- MgS0.3125Se0.6875/GaAs0.75Sb0.25 on Al0.6875Ga0.3125As(001): ML-HSE06 + spin-orbit coupling (remark: this method failed a lab check) hole barrier from the first layer into the second -2.24 eV
- monolayer PtSe$_2$ supported on Ru(10$\bar{1}$0): ML-r²SCAN+rVV10 with HSE06 band edges (remark: this method failed a lab check) electron barrier 1.32 eV
- B-terminated AlB$_2$(0001) covered by Cr(110): ML-r²SCAN+rVV10 (remark: this method failed a lab check) work of separation 4.75 J/m²
- Pb(001) on LaScO3(010) (orthorhombic perovskite structure): ML-r²SCAN+rVV10 (remark: this method failed a lab check) work of separation 0.94 J/m²
- Ce3NiMn6 [P63/m], (0001) surface: ML-r2SCAN adsorption energy of H2O by r2SCAN -0.74 eV
- La$_2$GaAl [P4/mmm]: ML-r2SCAN plasma frequency 3.60 eV
- Hf$_{25.6}$Ta$_4$Sc$_{3.7}$O$_{66.7}$ glass: ML-r²SCAN with HSE06's shift (remark: a learned potential made the glass; this method failed a lab check) predicted Tauc gap 5.12 eV
- amorphous Si51P26K23 oxide: ML-r2SCAN (remark: a learned potential made the glass) static dielectric constant 5.05
- InP/AlSb$_{0.5}$As$_{0.5}$ heterojunction on a (001) In$_{0.875}$Al$_{0.125}$As substrate: ML-HSE06 + spin-orbit coupling (remark: this method failed a lab check) hole barrier from the first layer into the second -0.31 eV
- MgNp$_6$CoRuO$_{19}$ [P$\bar{1}$]: ML-r²SCAN+U shear modulus 60 GPa
- MoSi-terminated Mo$_5$Si$_3$(110) covered by Al(001): ML-r²SCAN+rVV10 (remark: this method failed a lab check) work of separation 3.42 J/m²
- Al$_{39.4}$Nb$_{4.4}$O$_{28.7}$N$_{27.6}$ glass: ML-r²SCAN+rVV10 (remark: a learned potential made the glass) density 3.44 g/cm³
- Ia-3 In2O3(110) on Pn-3m SiC2N4(110): ML-r²SCAN+rVV10 with HSE06 band edges valence offset (film less substrate) -0.12 eV
- Mg$_2$In$_9$Sn [P4/mmm]: ML-r2SCAN predicted band gap 0.00 eV
- interface between Ir$_3$Pd and HfO$_2$: ML-r2SCAN (remark: a learned potential made the glass; this method failed a lab check) effective work function 4.75 eV
- Ru host with Na solute at T = 400 K: ML-r2SCAN free energy of segregation to grain boundaries -0.99 eV